Surrogate-model predictions

With surrogate r²SCAN+rVV10, we obtain for Ti(0001) in contact with NbB(010) (CrB type) (remark: this method has passed no lab check, and failed one on pairs that react) a work of separation of 4.64 J/m².

With surrogate r²SCAN+rVV10, we obtain for CsCl-type HoHg(111) on top of fcc Cu(110) a work of separation of 2.81 J/m².

Calculations on hexagonal SrCuAs(0001) on top of cubic GeTe(111) with surrogate r²SCAN+rVV10 yield a work of separation of 1.52 J/m².

Calculations on rhombohedral BiI₃(011̄2) on top of orthorhombic Ca₃VN₃(010) with surrogate r²SCAN+rVV10 yield a work of separation of 0.74 J/m².

Calculations on cubic YZn(110) on top of P-AuBr(001) with surrogate r²SCAN+rVV10 (remark: this method failed a lab check: work of separation) yield a work of separation of 2.16 J/m².

With surrogate r²SCAN+rVV10, we obtain for Heusler Co₂MnGe(110) on top of orthorhombic PdSe₂(001) (remark: this method failed a lab check: work of separation) a work of separation of 1.65 J/m².

Calculations on hexagonal Tm(0001) on top of 413 MAX phase AlTi₄N₃(0001) with surrogate r²SCAN+rVV10 yield a work of separation of 3.47 J/m².

With surrogate r²SCAN+rVV10, we obtain for R-3 BiI3(0001) on P-3m1 SnS2(0001) a work of separation of 0.19 J/m².

Calculations on Ce(111) in contact with NaTaO₃(120) (orthorhombic perovskite type) with surrogate r²SCAN+rVV10 (remark: this method failed a lab check: a work of adhesion's change between two substrates) yield a work of separation of 1.89 J/m².

Calculations on Ce(001) in contact with TiN(001) (rock salt type) with surrogate r²SCAN+rVV10 (remark: this method has passed no lab check, and failed one on pairs that react) yield a work of separation of 2.16 J/m².

With surrogate r²SCAN+rVV10, we obtain for tetragonal Mn₂Au(110) on top of cubic GaAs(100) (remark: this method failed a lab check: work of separation) a work of separation of 1.66 J/m².

Calculations on α2-Ti₃Al(0001) on top of orthorhombic OsP₂(010) with surrogate r²SCAN+rVV10 (remark: this method failed a lab check: work of separation) yield a work of separation of 4.8 J/m².

With surrogate r²SCAN+rVV10, we obtain for B2 TiRe(111) on top of cubic Cu₃Au(110) a work of separation of 4.32 J/m².

With surrogate r²SCAN+rVV10, we obtain for cubic ZrRh₃(110) on top of AlB2-type YSi₂(101̄1) a work of separation of 4.36 J/m².

Calculations on P6/mmm AlB2(10-12) on Im-3m Fe(110) with surrogate r²SCAN+rVV10 yield a work of separation of 4.19 J/m².

Calculations on rhombohedral NaInSe₂(011̄2) on top of hexagonal CdS(112̄0) with surrogate r²SCAN+rVV10 yield a work of separation of 0.44 J/m².

Calculations on Ti(0001) in contact with Ta-terminated TaN(101̄1) (tungsten carbide structure) with surrogate r²SCAN+rVV10 (remark: this method has passed no lab check, and failed one on pairs that react) yield a work of separation of 4.6 J/m².

With surrogate r²SCAN+rVV10, we obtain for Re(0001) on RhSi(110) (FeSi structure) (remark: this method has passed no lab check, and failed one on pairs that react) a work of separation of 3.81 J/m².

With surrogate r²SCAN+rVV10, we obtain for tetragonal PaAs₂(001) on top of tetragonal MnPd(001) a work of separation of 3.55 J/m².

Calculations on tetragonal InBi(001) on top of A15 Cr₃Si(100) with surrogate r²SCAN+rVV10 yield a work of separation of 1.93 J/m².

Calculations on P-62m Pd2Ge(11-21) on Cmcm ScSi(001) with surrogate r²SCAN+rVV10 yield a work of separation of 2.94 J/m².

With surrogate r²SCAN+rVV10, we obtain for V(110) in contact with Ti-terminated Ti₅Si₃(0001) (Mn5Si3 type) (remark: this method has passed no lab check, and failed one on pairs that react) a work of separation of 3.89 J/m².

Calculations on Ccce AuSn4(001) on Pm-3m AuZn(111) with surrogate r²SCAN+rVV10 yield a work of separation of 1.49 J/m².

Calculations on rhombohedral Y₂C(0001) on top of hexagonal MnBi(101̄0) with surrogate r²SCAN+rVV10 yield a work of separation of 1.85 J/m².